Approximate values from a learned model for materials that may not exist (not calculations):

ML-r²SCAN+rVV10 with HSE06 band edges run on Sb2S3 (C2/m), Mn atom occupying a Sb lattice site, under the most favorable growth conditions for the defect (remark: further charges may be stable) finished: defect formation energy with E_F halfway between the VBM and CBM = 0.44 eV
ML-r²SCAN+rVV10 with HSE06 band edges run on BaTe3 (P-421m), Br atom occupying a Te lattice site, under the most favorable growth conditions for the defect (remark: further charges may be stable) finished: defect formation energy with E_F halfway between the VBM and CBM = 0.86 eV
an ML model of the study of a defect (r²SCAN, against HSE06's band edges) run on YTa3N6 (P21/m), Sn at an interstitial site (remark: further charges may be stable) finished: defect formation enthalpy at mid-gap E_F under the growth conditions most favourable to the defect = 3.74 eV
an ML model of the study of a defect (r²SCAN, against HSE06's band edges) run on Y2SiO5 (C2/c), Ag at an interstitial site (remark: further charges may be stable) finished: defect formation enthalpy at mid-gap E_F under the growth conditions most favourable to the defect = 2.82 eV
ML-r²SCAN+rVV10 with HSE06 band edges run on MgCdTe2 (I-42d), Li on Cd's site, in the growth that favours it most (remark: further charges may be stable) finished: defect formation energy with E_F halfway between the VBM and CBM = 0.18 eV
an ML model of the study of a defect (r²SCAN, against HSE06's band edges) run on Al2AsP (P-4m2), H at an interstitial site (remark: further charges may be stable) finished: defect formation enthalpy at mid-gap E_F under the growth conditions most favourable to the defect = 1.87 eV
ML-r²SCAN with HSE06 band edges run on MgSiO3 (R-3), N on O's site, in the growth that favours it most (remark: further charges may be stable) finished: defect formation energy with E_F halfway between the VBM and CBM = 1.95 eV
ML-r²SCAN with HSE06 band edges run on Ba3PbO4 (Cmmm), O self-interstitial, under the most favorable growth conditions for the defect (remark: further charges may be stable) finished: defect formation energy with E_F halfway between the VBM and CBM = 0.26 eV